Estimated by a model fitted to DFT

ML-estimated r2SCAN+rVV10 run on monoclinic magnesium molybdate (110)/tetragonal magnesium hydride (101) finished: work of separation = 0.64 J/m²
ML-estimated r2SCAN+rVV10 run on cubic ZrMo2(111)/cubic ZrRh3(111) finished: work of separation = 5.3 J/m²
ML-estimated r2SCAN+rVV10 run on rhenium(0001) in contact with Ti-terminated Mn5Si3-structured pentatitanium trisilicide (0001) (remark: this method has passed no lab check, and failed one on pairs that react) finished: work of separation = 4.06 J/m²
ML-estimated r2SCAN+rVV10 run on tetragonal potassium tetrachloropalladate(II) (201)/cubic cesium lead fluoride (100) finished: work of separation = 0.32 J/m²
ML-estimated r2SCAN+rVV10 run on orthorhombic palladium monosilicide (101)/γ′-Cu3Al(021) finished: work of separation = 2.88 J/m²
ML-estimated r2SCAN+rVV10 run on iridium(111) in contact with Sn-terminated orthorhombic perovskite-structured calcium stannate (010) (remark: this method failed a lab check: a work of adhesion's change between two substrates) finished: work of separation = 2.04 J/m²
ML-estimated r2SCAN+rVV10 run on tetragonal platinum(II) sulfide (110)/tetragonal potassium tetrachloropalladate(II) (111) finished: work of separation = 0.5 J/m²
ML-estimated r2SCAN+rVV10 run on tetragonal niobium arsenide (101)/rhombohedral Ba2PCl(0001) (remark: this method failed a lab check: work of separation) finished: work of separation = 0.84 J/m²
ML-estimated r2SCAN+rVV10 run on Pnma LaYO3(110) on R-3m RbErO2(0001) finished: work of separation = 0.55 J/m²
ML-estimated r2SCAN+rVV10 run on CsCl-type TmTl(111)/L12 ThRh3(111) finished: work of separation = 2.98 J/m²
ML-estimated r2SCAN+rVV10 run on P2/c YTaO4(001) on R-3c NaNO3(10-14) finished: work of separation = 0.71 J/m²
ML-estimated r2SCAN+rVV10 run on iron(110) in contact with Ti-terminated 211 MAX-structured Ti2SC(0001) (remark: this method has passed no lab check, and failed one on pairs that react) finished: work of separation = 4.56 J/m²
ML-estimated r2SCAN+rVV10 run on R-3m PdCoO2(0001) on I41/amd LuPO4(110) (remark: this method failed a lab check: work of separation) finished: work of separation = 1.66 J/m²
ML-estimated r2SCAN+rVV10 run on rhodium(001) in contact with zircon-structured hafnium silicate (100) (remark: this method failed a lab check: a work of adhesion's change between two substrates) finished: work of separation = 1.25 J/m²
ML-estimated r2SCAN+rVV10 run on Fm-3m MnS(100) on Fm-3m CdO(100) finished: work of separation = 0.92 J/m²
ML-estimated r2SCAN+rVV10 run on cubic ruthenium aluminide (110)/hexagonal SrAgP(10-10) (remark: this method failed a lab check: work of separation) finished: work of separation = 1.68 J/m²